Crystal	Theory	Remark	Conduction band discontinuity (barrier for electrons) [eV]
a-Al₀.₉La₀.₁O₁.₅/4H-SiC interface	ML-r2SCAN with hybrid band edges	a learned potential made the glass; this method failed a lab check	1.12
a-Y₀.₇Zr₀.₃O₁.₄₁N₀.₁₆/GaN interface	ML-r2SCAN with hybrid band edges	a learned potential made the glass; this method failed a lab check	1.35
a-Ta₀.₇Ga₀.₃O₂.₂/Si interface	ML-r2SCAN with hybrid band edges	a learned potential made the glass; this method failed a lab check	0.75
a-Ti₀.₆Si₀.₄O₂/InAs interface	ML-r2SCAN with hybrid band edges	a learned potential made the glass; this method failed a lab check	2.68
a-Hf₀.₈Sm₀.₂O₁.₉/InAs interface	ML-r2SCAN with hybrid band edges	a learned potential made the glass; this method failed a lab check; 4f levels left out	3.39
a-Al₀.₆Lu₀.₄S₁.₅/ML MoS₂ interface	ML-r2SCAN with hybrid band edges	a learned potential made the glass; this method failed a lab check	1.94
amorphous Ti0.6Sr0.4O1.6 on Ga2AsP	ML-r2SCAN with hybrid band edges	a learned potential made the glass; this method failed a lab check	1.02
amorphous Zr0.6Ge0.4O2 on GaN	ML-r2SCAN with hybrid band edges	a learned potential made the glass; this method failed a lab check	1.58
a-Ho₀.₇Zr₀.₃O₁.₆₅/Si interface	ML-r2SCAN with hybrid band edges	a learned potential made the glass; this method failed a lab check; 4f levels left out	1.60
a-Hf₀.₈Al₀.₂O₁.₉/InGaAs₂ interface	ML-r2SCAN with hybrid band edges, after melting in r2SCAN	this method failed a lab check	2.97
a-Al₀.₅P₀.₅O₁.₄₅N₀.₃₆/SiGe interface	ML-r2SCAN with hybrid band edges	a learned potential made the glass; this method failed a lab check	3.14
a-Y₀.₇Ta₀.₃O₁.₅₄N₀.₁₇/SiGe interface	ML-r2SCAN with hybrid band edges	a learned potential made the glass; this method failed a lab check	1.71
a-La₀.₈Ba₀.₂O₁.₄/InP interface	ML-r2SCAN with hybrid band edges	a learned potential made the glass; this method failed a lab check	2.30
amorphous Nb0.9Si0.1O2.45 on SiGe	ML-r2SCAN with hybrid band edges	a learned potential made the glass; this method failed a lab check	0.45
amorphous Sr0.8Nb0.2O1 on GaN	ML-r2SCAN with hybrid band edges	a learned potential made the glass; this method failed a lab check	1.19
a-Mg₀.₈Ta₀.₂O₁.₃/4H-SiC interface	ML-r2SCAN with hybrid band edges	a learned potential made the glass; this method failed a lab check	0.36
a-MgO₀.₆₁N₀.₂₆/GaN interface	ML-r2SCAN with hybrid band edges	a learned potential made the glass; this method failed a lab check	-0.05
amorphous Ti0.9Ge0.1Te1.45N0.36 on InP	ML-r2SCAN with hybrid band edges	a learned potential made the glass; this method failed a lab check	1.22
a-Si₀.₅Lu₀.₅O₁.₂₇N₀.₃₂/Si₃Ge interface	ML-r2SCAN with hybrid band edges	a learned potential made the glass; this method failed a lab check	2.23
a-B₀.₅Y₀.₅O₁.₂₉P₀.₁₄/4H-SiC interface	ML-r2SCAN with hybrid band edges	a learned potential made the glass; this method failed a lab check	1.54
a-Al₂Nd₂O₅/InAs interface	ML-r2SCAN with hybrid band edges	a learned potential made the glass; this method failed a lab check; 4f levels left out	3.34
a-Nd₀.₇Si₀.₃O₁.₆₅/4H-SiC interface	ML-r2SCAN with hybrid band edges	a learned potential made the glass; this method failed a lab check; 4f levels left out	1.04
a-Ta₀.₇Al₀.₃O₁.₆N₀.₄/ML MoS₂ interface	ML-r2SCAN with hybrid band edges	a learned potential made the glass; this method failed a lab check	1.04
a-B₀.₈Hf₀.₂O₁.₃₇N₀.₁₅/SiGe₃ interface	ML-r2SCAN with hybrid band edges	a learned potential made the glass; this method failed a lab check	3.46